# A fitted model's guesses for possibly hypothetical materials

Compound; Functional; Remark; Formation energy per atom (ΔE_f) [eV per atom]
amorphous Al2O3-Sc2O3-MgO-SiO2 (24.1 mol% Sc2O3, 17.2 mol% MgO and 10.3 mol% SiO2, balance Al2O3); ML-r2SCAN; a learned potential made the glass; -3.25
amorphous Ta2O5-La2O3-SiO2-Y2O3 (15.1 mol% La2O3, 11.3 mol% SiO2 and 5.7 mol% Y2O3, balance Ta2O5); ML-r2SCAN; a learned potential made the glass; -3.08
amorphous Si0.54La0.38Sc0.08OxNy (N/(N+O) = 0.3); ML-r2SCAN; a learned potential made the glass; -2.72
amorphous Ge12Te88; ML-r2SCAN+D3; a learned potential made the glass; 0.10
amorphous As51Se36Ga13; ML-r2SCAN+D3; a learned potential made the glass; -0.13
amorphous Se68Sb20S12; ML-r2SCAN+D3; a learned potential made the glass; -0.02
amorphous Se71Sb19As10; ML-r2SCAN+D3; a learned potential made the glass; -0.05
amorphous Se75Ge17Sb8; ML-r2SCAN+D3; a learned potential made the glass; -0.10
amorphous Ge56Ga2S31Se11; ML-r2SCAN+D3; a learned potential made the glass; -0.10
amorphous Se59Sc17S14Ga10; ML-r2SCAN+D3; a learned potential made the glass; -0.66
amorphous Ga0.86Al0.14O1.5; ML-r2SCAN; a learned potential made the glass; -2.37
amorphous S45Si33Sb22; ML-r2SCAN+D3; a learned potential made the glass; -0.34